compound & symmetry & theory & V$_d$ \\
\hline
triclinic O3 Rb3 Sc1 & P$\bar{1}$, #2 & ML-r2SCAN shifted to the HSE06 gap & 30.9 \\
orthorhombic K1 Mo2 O8 Y1 & Pnma, #62 & ML-r2SCAN shifted to the HSE06 gap & 30.3 \\
orthorhombic K1 Se3 Tb1 Zn1 & Cmcm, #63 & ML-r2SCAN+rVV10 shifted to the HSE06 gap & 11.9 \\
orthorhombic Rb$_9$Na$_3$H$_{12}$C$_{14}$Se$_9$S$_3$ & Pca2$_1$, #29 & ML-r2SCAN+rVV10 shifted to the HSE06 gap & 16.3 \\
cubic Mn3 O8 Zn2 & P4$_3$32, #212 & ML-r2SCAN+U shifted to the HSE06 gap & 13.9 \\
hexagonal Br9 F3 Fr4 Gd2 Li2 & P6$_3$mc, #186 & ML-r2SCAN shifted to the HSE06 gap & 48.6 \\
monoclinic H1 O4 Rb1 Te1 & P2$_1$/c, #14 & ML-r2SCAN shifted to the HSE06 gap & 43.1 \\
rhombohedral Cd3 O9 Y4 & R32, #155 & ML-r2SCAN shifted to the HSE06 gap & 26.9 \\
monoclinic H5 O8 P2 Rb1 & C2/c, #15 & ML-r2SCAN shifted to the HSE06 gap & 89 \\
Cs2Al2(Te4O10)(TeO3)2 & P-1 & ML-r2SCAN shifted to the HSE06 gap & 27.0 \\
trigonal Cl13 N3 Ti2 W2 & P3m1, #156 & ML-r2SCAN shifted to the HSE06 gap+SOC & 7.9 \\
CaAl2B2Sb2S12 & P-1 & ML-r2SCAN shifted to the HSE06 gap & 9.7 \\